Crystal; Functional; Remark; Electron barrier [eV]
IrO2(110)/ML Bi2Se3 contact; ML-r2SCAN+rVV10 with HSE06 band edges; this method failed a lab check; -0.23